## NiPt<sub>7</sub>Si<sub>8</sub> [Pm]
ML-r²SCAN results
volume: 14.7 Å³/atom